Surrogate-model predictions

Task: estimate the estimated r2SCAN+rVV10 result for Fm-3m HfC(100) on F-43m TbNiSb(100) (remark: this method failed a lab check: work of separation).
Answer: interfacial work of separation 2.03 J m-2

Task: estimate the estimated r2SCAN+rVV10 result for Pnma SrTa2O6(100) on P4/nmm SrTiN2(001).
Answer: interfacial work of separation 0.88 J m-2

Task: estimate the estimated r2SCAN+rVV10 result for P4/mcc TaTe<sub>4</sub>(100) on R3m InSe(0001) (remark: this method failed a lab check: work of separation).
Answer: interfacial work of separation 0.24 J m-2

Q: What does estimated r2SCAN+rVV10 give for Pmmn Cu<sub>3</sub>Al(100) on Pnma Nb<sub>2</sub>C(100)?
A: The interfacial work of separation is 3.21 J m-2.

Q: What does estimated r2SCAN+rVV10 give for P6<sub>3</sub>/mmc Sr(0001) on Fddd Ag<sub>2</sub>SO<sub>4</sub>(001) (remark: this method failed a lab check: work of separation)?
A: The interfacial work of separation is 1.79 J m-2.

Q: What does estimated r2SCAN+rVV10 give for P4/mmm NbRu(110) on P6<sub>2</sub>22 TaGe<sub>2</sub>(0001)?
A: The interfacial work of separation is 4.11 J m-2.

Q: What does estimated r2SCAN+rVV10 give for Fm-3m YB<sub>12</sub>(111) on Fd-3m YPt<sub>2</sub>(111)?
A: The interfacial work of separation is 5.23 J m-2.

Q: What does estimated r2SCAN+rVV10 give for Cmcm BaPd(010) on I4/mmm Ca4As2O(001) (remark: this method failed a lab check: work of separation)?
A: The interfacial work of separation is 0.98 J m-2.

Task: estimate the estimated r2SCAN+rVV10 result for P-3c1 Mg<sub>4</sub>Ta<sub>2</sub>O<sub>9</sub>(0001) on F-43m GaSb(111)B.
Answer: interfacial work of separation 1.01 J m-2

Q: What does estimated r2SCAN+rVV10 give for Pbcn Mo<sub>2</sub>C(101) on P6<sub>3</sub>/m Nb<sub>3</sub>Se<sub>4</sub>(11-20)?
A: The interfacial work of separation is 2.16 J m-2.

Task: estimate the estimated r2SCAN+rVV10 result for Pm-3m TaIr<sub>3</sub>(100) on F-43m VFeSb(100) (remark: this method failed a lab check: work of separation).
Answer: interfacial work of separation 4.55 J m-2

Q: What does estimated r2SCAN+rVV10 give for Pm-3m TbZn(110) on P-43n Ag<sub>3</sub>PO<sub>4</sub>(110) (remark: this method failed a lab check: work of separation)?
A: The interfacial work of separation is 3.11 J m-2.

Q: What does estimated r2SCAN+rVV10 give for R-3m Bi(0001) on C2/m AlNbO<sub>4</sub>(110) (remark: this method failed a lab check: work of separation)?
A: The interfacial work of separation is 0.39 J m-2.

Task: estimate the estimated r2SCAN+rVV10 result for R-3c AlF<sub>3</sub>(0001) on Fm-3m Rb<sub>2</sub>S(111).
Answer: interfacial work of separation 0.38 J m-2

Task: estimate the estimated r2SCAN+rVV10 result for Fm-3m Xe(111) on Pna2<sub>1</sub> LiB<sub>3</sub>O<sub>5</sub>(100).
Answer: interfacial work of separation 0.2 J m-2

Task: estimate the estimated r2SCAN+rVV10 result for I41/amd Mo2N(001) on F-43m CdSe(100) (remark: this method failed a lab check: work of separation).
Answer: interfacial work of separation 1.88 J m-2

Q: What does estimated r2SCAN+rVV10 give for Pm-3n Nb3Te(110) on Pna21 CdP2(110) (remark: this method failed a lab check: work of separation)?
A: The interfacial work of separation is 3.37 J m-2.

Q: What does estimated r2SCAN+rVV10 give for Fm-3m PrH<sub>2</sub>(110) on Pa-3 PtP<sub>2</sub>(110) (remark: this method failed a lab check: work of separation)?
A: The interfacial work of separation is 2.45 J m-2.

Q: What does estimated r2SCAN+rVV10 give for WO<sub>2</sub>(111) covered by Zn(0001) (remark: this method has passed no lab check, and failed one on pairs that react)?
A: The interfacial work of separation is 0.88 J m-2.

Q: What does estimated r2SCAN+rVV10 give for Cmc2<sub>1</sub> MoP<sub>2</sub>(010) on Pbcn MgNb<sub>2</sub>O<sub>6</sub>(110) (remark: this method failed a lab check: work of separation)?
A: The interfacial work of separation is 0.45 J m-2.

Q: What does estimated r2SCAN+rVV10 give for P6<sub>3</sub>/mmc Ti<sub>3</sub>Al(10-10) on Pm-3m AuZn(110)?
A: The interfacial work of separation is 3.34 J m-2.

Q: What does estimated r2SCAN+rVV10 give for Pm-3m BaMoO<sub>3</sub>(100) on Pnma Ca<sub>2</sub>Ge(001) (remark: this method failed a lab check: work of separation)?
A: The interfacial work of separation is 2.01 J m-2.

Task: estimate the estimated r2SCAN+rVV10 result for SnO<sub>2</sub>(100) covered by Ag(001) (remark: this method failed a lab check: a work of adhesion's change between two substrates).
Answer: interfacial work of separation 0.99 J m-2

Task: estimate the estimated r2SCAN+rVV10 result for Pmmn RuB<sub>2</sub>(110) on P6<sub>3</sub>/mmc Ti<sub>2</sub>AlN(0001).
Answer: interfacial work of separation 5.35 J m-2